Q: What does ML-r2SCAN meta-GGA give for the (110) surface of titanium chromium indium germanide (Ti$_{4}$Cr$_{2}$InGe) (P$\bar{4}$m2)?
A: The work function is 4.15 eV.

Q: What does ML-r2SCAN meta-GGA give for a (100)-oriented VCrBC surface (Cmcm)?
A: The work function is 4.32 eV.

Q: What does ML-r2SCAN meta-GGA give for a (010)-oriented U$_{5}$Si$_{2}$As$_{2}$ surface (Cmce)?
A: The work function is 3.55 eV.

Task: estimate the ML-r2SCAN meta-GGA result for the (010) surface of Pr-Zn-Cu compound Pr$_{2}$Zn$_{2}$Cu (Immm).
Answer: work function 3.32 eV

Task: estimate the ML-r2SCAN meta-GGA result for a (011)-oriented Ba$_{2}$Nb$_{2}$O$_{5}$N surface (Pm).
Answer: work function 2.35 eV

Q: What does ML-r2SCAN meta-GGA give for the (10$\bar{1}$2) surface of Nb-Ga compound Nb$_{10}$Ga$_{7}$ (P$\bar{3}$1m)?
A: The work function is 4.16 eV.

Q: What does ML-DFT (PBEsol) give for the (010) surface of osmium indium germanide (Os$_{2}$In$_{5}$Ge$_{5}$) (Cmcm)?
A: The work function is 4.21 eV.

Q: What does ML-r2SCAN meta-GGA give for a (210)-oriented Sb$_{8}$Au surface (I4/mmm)?
A: The work function is 4.39 eV.